These calculated values have been blurred a little, so none is exact.

This section concerns Ni$_3$P (100)/Ta$_2$B (211), whose work of separation in approximate r2SCAN+rVV10 is 4.49 J/m².
With approximate r2SCAN+rVV10, the work of separation for Im-3m Ta(110) on P6/mmm AlB2(10-12) is about 4.48 J/m².
This section concerns the Mo host with Al solute at T = 650 K, whose free energy of segregation to grain boundaries in approximate r²SCAN is about -0.3 eV.
This section concerns vacancy-mediated In diffusion on the Ca sublattice in CaF$_2$ (#225, fluorite-type, q = -1), whose migration barrier (in all three dimensions) in approximate HSE06 is 2.11 eV.
Turning to Fe migration by the vacancy mechanism in YOF (R-3m, rhombohedral, on Y's site, paired with a vacancy of Y, charge -3, unpaired electrons: 5), the approximate HSE06 migration barrier (within the (0 0 1) plane) amounts to 2.83 eV.
Q: What is the approximate r2SCAN (VASP, on a learned potential's structure, coarse mesh) segregation energy per defect for a Σ3(111) grain boundary in W with S for its tight atom? A: about -2.92 eV.
Density functional theory with approximate r²SCAN puts the conduction band offset (In0.25Ga0.75N less GaN) for the In$_{0.25}$Ga$_{0.75}$N/GaN(0001) interface at about -0.6 eV.
